Estimates from a network trained on simulations for possibly hypothetical materials (not simulated directly)

Calculations on a pair of Sc_Al and Al_Sc antisite defects in ordered Sc0.25Al0.75N (space group Cmmm, no. 65) (charge: 0) with ML-r²SCAN yield a swap energy ΔE_swap for two nearby atoms of -0.32 eV. With ML-r²SCAN with HSE06 band edges, we obtain for AlSb(001) with a Ta2Co overlayer (remark: this method failed a lab check) an n-type Schottky barrier height of 1.07 eV. Calculations on a tetragonal TiAl3(112)/rhombohedral ZnPtF6(01-12) junction with ML-r²SCAN+rVV10 (remark: this method failed a lab check) yield an ideal work of separation (W_sep) of 3.19 J/m2. With ML-DD-RSH-CAM, we obtain for the point defect Nb_Sc in Ca10ScV2InP10 (space group Cmce, no. 64) (remark: further charges may be stable) an ε(+1/0) − E_v of 0.83 eV. Calculations on the (110) surface plane of LiBH3 (space group C2/m, no. 12) with ML-r²SCAN+rVV10 yield a γ_surf of 0.27 J/m2. With ML-r²SCAN with hybrid band edges, we obtain for amorphous P0.7Lu0.3O2.2 on 4H-SiC (remark: a learned potential made the glass; this method failed a lab check) a conduction band offset (P0.7Lu0.3O2.2 minus 4H-SiC) of 3.70 eV. With ML-r²SCAN, we obtain for the (01-18) surface plane of LiGa4SbS9 (space group R3, no. 146) a γ_surf of 0.41 J/m2. Calculations on AlGaSb2(001) with a K overlayer with ML-r²SCAN yield an energy per unit interface area of -0.75 J/m2. Calculations on Ti4Ta2In3C3 (space group C2/c, no. 15) with ML-r²SCAN yield an E_form of -0.71 eV/atom. Calculations on the (11-20) surface plane of Hf2Mg6ZrGa3N11 (space group P3m1, no. 156) (from the bulk band edges) with ML-r²SCAN yield an ionisation energy of 4.30 eV. With ML-r²SCAN, we obtain for K3SbO (space group P3m1) a direction-averaged coefficient of linear thermal expansion (CLTE) at room temperature of 30.3 ×10⁻⁶ K⁻¹. Calculations on Te–Ge–O glass (24 at.% Te, 9.3 at.% Ge and 66.7 at.% O) with ML-r²SCAN (remark: a learned potential made the glass) yield a zero-frequency dielectric constant of 16.8. Calculations on AlGaN2(10-10) with a Ta2B overlayer with ML-r²SCAN with HSE06 band edges (remark: this method failed a lab check) yield an n-type Schottky barrier height of 1.49 eV. With ML-r²SCAN with HSE06 band edges, we obtain for diamond(111) with a Mg2La overlayer (remark: this method failed a lab check) an n-type Schottky barrier height of 4.11 eV. Calculations on Mg–Ba–La–O–N glass (27.5 at.% Mg, 11.8 at.% Ba, 9.8 at.% La, 44.2 at.% O and 6.6 at.% N) with ML-r²SCAN (remark: a learned potential made the glass) yield a zero-frequency dielectric constant of 16.7. Calculations on Ta–Si–Pb–O glass (17.9 at.% Ta, 9 at.% Si, 5.1 at.% Pb and 67.9 at.% O) with ML-r²SCAN+rVV10 (remark: a learned potential made the glass) yield an E of 67 GPa. With ML-r²SCAN+rVV10, we obtain for Si–Hf–O glass (18.7 at.% Si, 14.7 at.% Hf and 66.7 at.% O) (remark: a learned potential made the glass) a mass density (ρ) of 5.08 g/cc. With ML-r²SCAN, we obtain for Hf4AuSN2 (space group P-6m2) a plasma frequency ω_p of 3.63 eV. Calculations on TaMnFeCoO6 (space group R3, no. 146) (at T = 300 K) with ML-r²SCAN+U yield a κ_lat without phonon-isotope scattering of 6.3 W m⁻¹ K⁻¹. With ML-r²SCAN+rVV10, we obtain for NdPdBr (space group P-3m1, no. 164) a κ_L (avg., isotopically pure, 300 K, r2SCAN-BTE) of 1.41 W m⁻¹ K⁻¹. With ML-r²SCAN with HSE06 band edges, we obtain for a vanadium antisite on the selenium site in Li2CuVSe4 (space group P-42m, no. 111) (at the allowed chemical potentials that minimize its formation energy) (remark: further charges may be stable) a ΔH_f (E_F = E_VBM + E_g/2) of 3.67 eV. With ML-r²SCAN+rVV10, we obtain for the (110) surface plane of Ag2ZnIn2S5 (space group Cm, no. 8) a γ_surf of 0.59 J/m2. With ML-r²SCAN+rVV10, we obtain for monolayer α-In2Se3 (octahedral In down) in contact with TiS2 an unrelaxed work of separation W_sep of 0.25 J/m2. With ML-HSE06 + SOC, we obtain for Al0.4375Ga0.5625P0.6875Sb0.3125/In0.3125Ga0.6875As0.9375P0.0625 on In0.75Ga0.25P(110) (remark: this method failed a lab check) a valence band offset of Al0.4375Ga0.5625P0.6875Sb0.3125 with respect to In0.3125Ga0.6875As0.9375P0.0625 of 0.01 eV.